Approximate values from a learned model.

Calculations on Ca2PdZn7 (P-4m2) with ML-DFT-r2SCAN yield a spectral reflectance R(λ) at 633 nm of 82.6 %.
With ML-DFT-r2SCAN, we obtain for LaHf2Os2 (I4/mmm) a density of states at the Fermi energy of 0.71 per eV per atom.
Calculations on NaInSCl (P3m1) with ML-r2SCAN+rVV10 yield a V/N of 25.1 A^3/atom.
Calculations on NdGaTe2 (P21/m) with ML-r2SCAN+rVV10 yield a T_D derived from the average phonon frequency of 195 K.
With ML-DFT-r2SCAN, we obtain for Ir3Ni2Si (P-3m1) a V/N of 12.6 A^3/atom.
With ML-DFT-r2SCAN, we obtain for Sc6Co7Hf16 (Fm-3m) a density of states at the Fermi energy of 0.92 per eV per atom.
With ML-DFT-r2SCAN, we obtain for PdZr3Te6 (P-31m) an imaginary part of the dielectric constant due to interband transitions at 0.5 eV of 31.2.
Calculations on CeLa(PO4)2 (P-3) with ML-r2SCAN+U yield a density-of-states mass of conduction electrons of 23.3 mₑ.
Calculations on Ta6WN (C2/m) with ML-r2SCAN+rVV10 yield a figure of merit ρ_0λ of 11.7 ×10⁻¹⁶ Ω m².
Calculations on B28H24N6 (P-1) with ML-r2SCAN+rVV10 yield a density-of-states mass of conduction electrons of 6.3 mₑ.
With ML-r2SCAN+rVV10 shifted to the HSE06 gap, we obtain for TlPbAsSe4 (Pna21) a η_max of an ideal 0.5 μm thick solar cell (direct transitions only) of 22.4 %.
With ML-PBEsol+U, we obtain for YSbO3 (Pnma) a highest infrared intensity among the vibrational modes of 930 km/mol.